Estimates, from a fitted model

# ML-estimated band gap [electron volts]; ML-estimated formation enthalpy [eV/at.]; ML-estimated volume per atom [Å³ per atom]
Cd₃As₀.₄₃P₁.₅₇ = 0.40, -0.21, 23.5
BaSeN₂ = 2.46, -0.67, 22.4
Ba₅O₂₂PbTa₆ = 3.48, -3.1, 14.44
Li2H6Zr0.48C5.52O7 (P-1) = 3.90, -1.1, 9.90
SmDyO₃ (Pnma) = 5.29, -3.8, 14.40
K₀.₇₅Cs₀.₂₅GaSn₂S₆ = 2.69, -0.8, 26.0
YBa2BiTe5 = 1.01, -1.4, 36.2
HoSm₂ClO₄ = 4.79, -3.7, 16.75
Ir₀.₆₃₆₅Cr₀.₀₃₃₅Se₂ = 0.64, -0.39, 20.1
Cu2Fe0.5Ba0.5GeS4 = 1.68, -0.74, 20.2
Rb3Co6ClO10 = 1.96, -1.4, 15.89
Cs₄Zr₄P₂O₁₅ = 5.08, -3.1, 16.03
Hf₀.₄Ti₀.₆Se₂ = 0.24, -1.3, 22.9
KLaSiTe₄ = 1.81, -1.0, 35.5
BaTm1.96Dy0.04NiO5 = 2.43, -3.1, 13.32
Cu₅C₆NCl₂ = 2.43, 0.13, 15.15
BaCs₂Sn₃Te₈ = 1.11, -0.75, 41.1
Cs₁.₇₅Rb₀.₂₅PdI₆ = 1.07, -0.9, 40.9
Lu₀.₁₇Pr₀.₈₃VO₄ = 3.34, -3.1, 14.36
CuSbPbS1.6Se1.4 = 1.04, -0.36, 24.0
Al₀.₇In₀.₃As₀.₇₅Sb₀.₂₅ = 1.58, -0.42, 25.5
CsSrHfFO₃ = 5.60, -3.4, 17.41
Na₀.₈₄Ag₀.₁₆InSe₂ = 2.16, -0.9, 26.2
Sb₂O₂.₈S₀.₂ = 3.03, -1.4, 17.10
K₀.₀₁Fe₁.₉₉Se₃ = 0.73, -0.36, 18.55
K₄SnS₄ = 2.87, -1.3, 30.4
AgAs₀.₀₈Sb₀.₉₂P₂S₆ = 1.99, -0.29, 22.0
Sr₁.₉₂Ba₀.₀₈CaWO₆ = 3.58, -3.0, 13.95
Na5Al3S7 = 4.10, -1.4, 22.0
Ge₀.₀₅Sn₀.₉₅S = 1.14, -0.51, 24.4
SrAsS = 1.43, -1.5, 25.9
Y3ScO6 = 5.75, -4.0, 14.07